These calculated values have been blurred a little, so none is exact

monoclinic O2Zr, Ga–Mg complex (Ga_Zr–Mg_Zr) by approximate HSE06 (remark: the host may rearrange around Ga_Zr–Mg_Zr(0); the host may rearrange around Ga_Zr–Mg_Zr(-1)) → acceptor level (0/−1) above Ev 1.3 eV
rutile O2Sn, Ta–Zn complex (Ta_Sn–Zn_Sn) by approximate HSE06 → donor level (+1/0) above Ev 0.43 eV
Sc2O3 (space group Ia-3), In migration by the vacancy mechanism, bixbyite, on Sc's site, paired with a vacancy of Sc, charge -3 by approximate r2SCAN → 3D migration barrier 2.03 eV
rutile GeO2 (space group P42/mnm), Sb on Ge's site next to interstitial H by approximate HSE06 → binding energy Eb (neutral pair from neutral constituents, > 0 is attractive) -0.47 eV
α-Al2O3 (space group R-3c), F on O's site next to Ge on Al's site by approximate HSE06 → transition level (+2/0) above Ev 4.09 eV
AsGa, v_As-mediated Te_As diffusion, charge state -2 by approximate r2SCAN → 3D migration barrier 3.56 eV
monoclinic HfO2 (space group P21/c), Ca on Hf's site next to Ti on Hf's site by approximate HSE06 → binding energy Eb ((Ca_Hf–Ti_Hf)′′′ from Ca_Hf′′ + Ti_Hf′, > 0 is attractive) -0.29 eV
zinc-blende SiGe (space group F-43m), B on Ge's site next to C on Si's site, an ordered alloy by approximate HSE06 (remark: B_Ge–C_Si(-1) can rearrange into a lower defect; C_Si(0) can rearrange into a lower defect) → binding energy Eb (neutral pair from neutral constituents, > 0 is attractive) -0.53 eV